ML estimates for possibly hypothetical materials:

At the ML-DFT-r2SCAN level, As at infinite dilution in cubic copper (Cu) in Fm3̄m, No. 225 shows a heat of solution from its element of 0.4 eV.
At the ML-r²SCAN+rVV10 with HSE06 band edges level, Pm-3m RuAl(110) on F-43m InP(111)A, fit 4 (remark: this method failed a lab check) shows an electron barrier of 0.5 eV.
According to ML-DFT-r2SCAN, the (010) surface of Ba4Sb4Te5Se5 in C2221 has an ionization potential of 5.0 eV.
At the ML-DFT-r2SCAN level, tetragonal Sn₄AlPd₃La₂ in P4̄m2, No. 115 shows a predicted band gap of 0.0 eV.
At the ML-DFT-r2SCAN level, crystalline Zr₃Hf on an amorphous ZrO₂ substrate (remark: a learned potential made the glass; this method failed a lab check) shows an effective work function of 3.6 eV.
At the ML-DFT-HSE06 level, a Va_{Si} center in trigonal NaSiO₃ in P3̄1m, No. 162 (remark: further charges may be stable) shows a transition level above valence band (0/-1) of 2.2 eV.
According to ML-r²SCAN+rVV10 with HSE06 band edges, Mo(100) (Im3̄m) on top of RbCl(110) (Fm3̄m) (remark: this method failed a lab check) has an electron barrier of 1.1 eV.
At the ML-r²SCAN+U level, trigonal SnNiF₆ in P3̄1c, No. 163 (temp. 300 K) shows an isotopically pure lattice thermal conductivity of 7 W/(m K).
According to ML-r²SCAN+rVV10, amorphous InAgSe (atomic ratio In:Ag:Se = 41:35:24) (remark: a learned potential made the glass) has a Young's modulus of 44 GPa.
At the ML-DFT-r2SCAN level, an amorphous SiO₂/HfO₂ stack with an oxide layer whose cations are 75% scandium and 25% magnesium (remark: a learned potential made the glass; this method failed a lab check; the HfO2 is largely crystalline) shows a threshold shift of -0.19 V.
At the ML-DFT-r2SCAN level, rhombohedral FeThB₃ in R3c, No. 161 shows a plasma frequency of 1.5 eV.
At the ML-DFT-r2SCAN level, amorphous CoFeBP (atomic ratio Co:Fe:B:P = 51:9:13:27) (remark: a learned potential made the glass; the modulus is about 15% above a fully relaxed glass's) shows a Young's modulus of 176 GPa.